Surrogate-model predictions

According to surrogate r2SCAN+rVV10, P63/mmc Os(10-10) on P4/mmm NbRu(101) has a work of separation W_sep of 5.9 J m⁻².